rhombohedral GaGeO6Pt2 [No. 146] by ML-r2SCAN+U -> bulk modulus B 210 GPa
tetragonal Fe3HfY12 [No. 123] by ML-DFT (r2SCAN) -> bulk modulus B 47 GPa
orthorhombic AgSe2SmSrTe [No. 63] by ML-r2SCAN+rVV10 -> bulk modulus B 42 GPa
rhombohedral MgNi2Y [No. 166] by ML-DFT (r2SCAN) -> bulk modulus B 85 GPa
monoclinic C6H12As2Se2 [No. 14] by ML-r2SCAN+rVV10 -> bulk modulus B 12 GPa
Ti3Se2O4 [P3m1] by ML-r2SCAN+rVV10 -> bulk modulus B 45 GPa
triclinic GeHfO10Te2 [No. 2] by ML-DFT (r2SCAN) -> bulk modulus B 145 GPa
rhombohedral AgAl3Lu2 [No. 166] by ML-DFT (r2SCAN) -> bulk modulus B 92 GPa
rhombohedral Sb16Te3Y3 [No. 166] by ML-r2SCAN+rVV10 -> bulk modulus B 41 GPa
hexagonal Hf4STe2Zn [No. 187] by ML-DFT (r2SCAN) -> bulk modulus B 109 GPa
trigonal Au12Bi5La10Mg8Zr5 [No. 164] by ML-DFT (r2SCAN) -> bulk modulus B 70 GPa
Ni3MoSb2(PO4)6 [R3] by ML-r2SCAN+U -> bulk modulus B 69 GPa